Approximate values: calculated results with some random noise added.

Turning to Al on Hf's site next to F on O's site in monoclinic HfO2 (P21/c), the approximate r2SCAN binding energy of the complex for (Al_Hf-F_O)⁰ formed from Al_Hf⁻ + F_O⁺ (energy cost of separating the pair) amounts to about 1.13 eV.
Estimated binding energy of the complex for (As_N-Nᵢ)⁻ formed from As_N⁰ + Nᵢ⁻ (energy cost of separating the pair) for arsenic substituting for nitrogen adjacent to interstitial nitrogen (As_N–Nᵢ) in hexagonal gallium nitride (remark: As_N–N_i(-1) is lower with its parts further apart) (approximate r2SCAN): about -0.23 eV.
Note on zirconium substituting for hafnium adjacent to an oxygen-site vacancy (Zr_Hf–V_O) in monoclinic hafnium oxide: binding energy of the complex for (Zr_Hf-V_O)⁻ formed from Zr_Hf⁰ + V_O⁻ (energy cost of separating the pair) with approximate HSE06 is about 0.37 eV.
Density functional theory with approximate HSE06 puts the binding energy of the complex for Fermi level at the valence band maximum (energy cost of separating the pair) for tin substituting for indium adjacent to a phosphorus-site vacancy (Sn_In–V_P) in cubic indium phosphide (F-43m, no. 216) at about -0.4 eV.
For aluminum substituting for zirconium adjacent to tantalum substituting for hafnium (Al_Zr–Ta_Hf) in ordered Hf₀.₅Zr₀.₅O₂ (Pc, no. 7, alloy in an ordered configuration) (remark: some electrons of Al_Zr–Ta_Hf(-5) may be the host's own; Al_Zr–Ta_Hf(-5) may not be converged; some electrons of Ta_Hf(-4) may be the host's own), approximate HSE06 gives the binding energy of the complex for Fermi level at the conduction band minimum (energy cost of separating the pair) as 0.04 eV.
We report the approximate HSE06 binding energy of the complex for Fermi level in the middle of the gap (energy cost of separating the pair) for interstitial O next to interstitial O in monoclinic ZrO2 (P21/c) as about -0.14 eV.
Within approximate HSE06, the binding energy of the complex for Fermi level at the conduction band minimum (energy cost of separating the pair) for gallium substituting for magnesium adjacent to scandium substituting for magnesium (Ga_Mg–Sc_Mg) in periclase (magnesium oxide) comes to about 0.26 eV.
We consider hafnium substituting for aluminum adjacent to an aluminum-site vacancy (Hf_Al–V_Al) in α-alumina (remark: v_Al can rearrange into a lower defect), for which the approximate PBE0 binding energy of the complex for (Hf_Al-V_Al)⁻ formed from Hf_Al⁺ + V_Al²⁻ (energy cost of separating the pair) is 1.16 eV.
